Estimated by a model fitted to DFT

Within ML-r2SCAN+rVV10, Ni3Si(100) deposited on Cd(0001) is found to have a work of separation of 2.7 J m-2.
Within ML-r2SCAN+rVV10, Ti3SiC2(0001) deposited on NdAlO3(10-11) (remark: this method failed a lab check: work of separation) is found to have a work of separation of 2.2 J m-2.
Pd(110) deposited on ZrGe(001) was studied in ML-r2SCAN+rVV10, where its work of separation equals 3.7 J m-2.
CuS2(110) deposited on Nb2Se3(10-1) was studied in ML-r2SCAN+rVV10, where its work of separation equals 0.4 J m-2.
Within ML-r2SCAN+rVV10, SrTl(100) deposited on MgGeP2(001) (remark: this method failed a lab check: work of separation) is found to have a work of separation of 2.3 J m-2.
I41md TaP(001) on Pnma NiSi(001) was studied in ML-r2SCAN+rVV10, where its work of separation equals 4.4 J m-2.
Pnma Ca2Si(011) on F-43m LiAlGe(110) was studied in ML-r2SCAN+rVV10, where its work of separation equals 1.1 J m-2.
Within ML-r2SCAN+rVV10, VN(100) deposited on RhSi(100) is found to have a work of separation of 1.7 J m-2.